Estimates from a network trained on simulations for possibly hypothetical materials (not simulated directly)

Pb0.5Sr0.5TiO3/SrTi0.5Hf0.5O3 interface, pseudomorphic on BaSn0.25Ti0.75O3(001) by an ML model of a dielectric-dependent hybrid + SOC (remark: this method failed a lab check) → hole barrier from the first layer into the second 1.18 eV